ML estimates.

When RbPuH$_2$Br$_8$ (P-1) is calculated with ML-hybrid DFT (HSE06), the estimated band gap is 1.65 eV.
When NiIn$_2$O$_5$ (Pnma) is calculated with ML-hybrid DFT (HSE06), the estimated band gap is 1.65 eV.